Estimates, from a fitted model

ML-estimated zero-frequency dielectric constant:
Sr2Mn0.8Zn0.2Ge2O7 is 9.5
Ba3Sr2Nb2Ta2O15 is 42.5
Sr11Ca10Cu3O24 is 13.4
MgBa2Ge1.7Si0.3O7 is 8.7
LaFeSO6 is 13.4
Yb3ClO4 is 13.6
Zn0.1525Co0.4575Mn0.45Mg1.94O4 is 9.4
MgTiNb2O8 is 24.9
Sr3In1.27Co0.73O6 (R-3c) is 12.6
KPdAuF6 is 5.1
La2CuGeO6 is 19.8
CuI2 is 7.9
MnCoPO6 is 10.2
Sr2ZnHf2S7 is 20.5
Cr2PdO8 (C2/m, monoclinic) is 8.3
Sr2CaGe2O7 is 10.4